{"formula": "lanthanum yttrium oxide (100)/holmium oxide (110) heterostructure", "xc": "ML-r²SCAN+rVV10 with HSE06 band edges", "remark": "4f levels left out", "valence offset (film less substrate) [eV]": -0.1}